Every entry in this file is a machine-learned estimate of what the listed functional would return, not a calculated or measured result. Some random noise has been added.

Density functional theory with ML-estimated HSE06 puts the neutral-state binding energy for a defect pair in monolayer WSe2 with Br at a site normally held by Se next to an adsorbed Cu atom at 2.01 eV.
If you need the relaxed film-substrate work of separation for the Cd(0001)/TiO2-ended cubic perovskite-type BaTiO3(001) interface after the addition of C at 5.3 atoms per nm² (remark: not checked against measurements), ML-estimated r2SCAN gives 0.1 J/m².
At the ML-estimated HSE06 level, the neutral binding energy (referenced to the two isolated neutral defects, positive if pairing is favoured) for P occupying one O site next to an interstitial Li atom in monoclinic ZrO2 is 2.40 eV.
In this work, the pair stabilization energy (energy saved by combining two neutral defects into a neutral complex) for the Ru_i defect as a nearest neighbour of the Nb_Si substitutional defect in Si at the ML-estimated HSE06 level is 1.70 eV.
Density functional theory with ML-estimated r2SCAN puts the segregation energy (best interface site versus semiconductor bulk, negative values favour pile-up) for substitutional Be on the Si site at the buried interface of Ag3Sb-covered Si(111) (remark: an idealized interface) at -1.0 eV.
Using ML-estimated r2SCAN, we find that the interface segregation energy (lowest-energy interface site minus semiconductor bulk site) for H at an interstitial site at the plane of contact between IrSi and Si(110) (remark: an idealized interface) is -1.3 eV.
According to ML-estimated r2SCAN, the interfacial segregation energy (energy at the preferred interface site, taking the semiconductor interior as zero) for Zn on a host lattice site at an interface site in the Mo3Si/Si(110) stack (remark: an idealized interface) equals -1.9 eV.
The predicted defect-defect binding energy for substitutional Mn on the Ga site and a single Li interstitial on neighbouring sites in β-Ga2O3 (remark: all defects neutral), using ML-estimated HSE06, is 0.9 eV.
The pairwise binding energy that ML-estimated HSE06 assigns to Nb occupying one Si site in the first coordination shell of the Ru_i defect in silicon (remark: all defects neutral) is about 1.1 eV.
